These calculated values have been blurred a little, so none is exact.

The approximate hybrid DFT (HSE06) result for the metastable transition level below conduction band (+1/0) of the fluorine-hydrogen pair (F_{O}–Hᵢ) in zircon-type ZrSiO₄ is 3.7 eV.
Approximate hybrid DFT (HSE06) metastable transition level below conduction band (+6/+5) for the carbon-hydrogen pair (C_{O}–Hᵢ) in Hf1 O4 Zr1 (No. 7, atomically ordered alloy): about 4.3 eV.
For the metastable transition level below conduction band (-4/-5) of the titanium-hydrogen pair (Ti_{Hf}–Hᵢ) in polar orthorhombic HfO₂ (No. 29), approximate hybrid DFT (HSE06) yields about -0.1 eV.
The approximate hybrid DFT (HSE06) data give the metastable transition level below conduction band (+6/+5) for S on O's site in bixbyite In2O3 (Ia-3) (remark: the host may rearrange around S_O(+6); S_O(+6) may not be converged) as 1.1 eV.
For the magnesium-hydrogen pair (Mg_{Sc}–Hᵢ) in C-type Sc₂O₃, we find the approximate hybrid DFT (HSE06) metastable transition level below conduction band (-1/-2) to be about 2.56 eV.
Applied to the magnesium-vacancy pair (Mg_{Ti}–V_{O}) in tetragonal SrTiO₃ (remark: sensitive to the host's soft mode; the perfect host can distort, which the reference lacks; the host may rearrange around Mg_Ti–v_O(+2)), approximate hybrid DFT (HSE06) gives the metastable transition level below conduction band (+2/+1) as about 2.49 eV.
The value we adopt for the approximate hybrid DFT (HSE06) metastable transition level below conduction band (+1/0) of Se on As's site next to Si on Ga's site in zinc-blende GaAs (F-43m) is 0.2 eV.
The approximate hybrid DFT (HSE06) value of the metastable transition level below conduction band (+1/0) for the indium-vacancy pair (In_{Cd}–V_{Cd}) in zinc-blende CdTe (No. 216) is 0.83 eV.
In the case of the vacancy-vacancy pair (V_{O}–V_{Zr}) in zircon (ZrSiO₄), the metastable transition level below conduction band (0/-1) from approximate hybrid DFT (HSE06) is 4.40 eV.
If you need the metastable transition level below conduction band (+1/0) for the germanium-oxygen pair (Ge_{Al}–Oᵢ) in corundum (Al₂O₃), approximate hybrid DFT (HSE06) gives about 4.0 eV.
